# Properties predicted by machine learning for materials that may not exist (not first-principles results)

## TiIn2Ge (P63/mmc), (0001) surface
ML-r2SCAN results
surface energy σ: 0.5 J/m^2

## TiBeGe(101̄0) (P6₃/mmc)
ML-r2SCAN results
surface energy σ: 1.9 J/m^2

## Fe3Sn2Ge (Cmmm), (110) surface
ML-r2SCAN results
surface energy σ: 1.0 J/m^2

## Mg4CuO5 (C2/m), (101) surface
ML-r2SCAN+U results
surface energy σ: 1.1 J/m^2

## Ti₅Al₂Ga(110) (Pmm2)
ML-r2SCAN results
surface energy σ: 2.0 J/m^2

## La₂BeAlGeSi(101̄0) (P6₃mc)
ML-r2SCAN results
surface energy σ: 1.3 J/m^2

## Pb₂FeNbO₆(101) (I4mm)
ML-r2SCAN+U results
surface energy σ: 0.8 J/m^2

## UO₂(TeO₃) (P2₁/m), (100) surface plane
ML-r2SCAN+rVV10 results
surface energy σ: 0.3 J/m^2